A machine-learned model estimated all of the following values to approximate the stated functional; they are not calculations or measurements. Some random noise has been added.

Within ML-predicted HSE06, the E_b (energy released on pairing) for neutral pair from neutral constituents for the Mn-Pd pair (Mn_i–Pd_i) in diamond-cubic germanium comes to 1.0 eV.
Entry for the Nb-F pair (Nb_Ge–F_i) in Ge: ML-predicted HSE06 binding energy of the complex (> 0 is attractive) for neutral pair from neutral constituents = 2.05 eV.
For the silver–lithium complex (Ag_i–Li_i) in Si (silicon), the E_b for neutral defects (positive if bound) expected from ML-predicted HSE06 is 0.7 eV.
Q: What is the ML-predicted HSE06 binding energy (positive if they attract) (between neutral defects) for Ba on Si's site next to F on Si's site in zinc-blende SiGe (F-43m, an ordered alloy)? A: 2.8 eV.
If ML-predicted r2SCAN is used for V(110) on Ti5Si3(10-10) (Mn5Si3 type) with 1.2e15 atoms/cm² of O where the two meet (remark: not checked against measurements), the resulting relaxed work of separation is about 1.8 J/m2.
The table lists the ML-predicted r2SCAN segregation energy (final minus initial energy as the dopant leaves the semiconductor interior for the best interface site) for the ScAs (rock salt)/Ge(100) heterointerface hosting Te substituting for Ge (remark: an idealized interface) as -2.0 eV.
As for the interface between Nb(110) and Zr-ended CaZrO3(010) (orthorhombic perovskite type) containing P at a dose of 1.0e15 cm^-2 (remark: this method failed a lab check: a work of adhesion's change between two substrates), the relaxed work of separation (impurity left on the energetically preferred surface) with ML-predicted r2SCAN+rVV10 comes out at about 0.63 J/m2.
Within the ML-predicted r2SCAN approximation, the work of separation for GeO2(110) (rutile structure) coated with Pt(111), with F at an areal density of 2.8 nm^-2 at the boundary (remark: not checked against measurements) takes the value 0.9 J/m2.
Property: interstitial-to-cluster binding energy; system: interstitial Cl bound to a cluster of two Sb substituted next to a vacancy in germanium (remark: all defects neutral); ML-predicted HSE06 value: 2.6 eV.
